Surrogate-model predictions

When migration of the Ni interstitial in 3C-SiC in F-43m (+1 charge state) is calculated with ML-predicted r²SCAN, the migration barrier is 1.85 eV.
When B migration by the vacancy mechanism in HfO2 in Pca21 (polar orthorhombic, on Hf's site, paired with a vacancy of Hf, charge -5) is calculated with estimated HSE, the migration barrier is 2 eV.
When Fe migration by the interstitial mechanism in LaAlO3 in R-3c (rhombohedral, charge 0) is calculated with ML-HSE, the migration barrier is 1.23 eV.
When migration of the P interstitial in bulk 2H-MoS2 in P63/mmc (+5 charge state) is calculated with ML-predicted HSE, the migration barrier is 1.76 eV.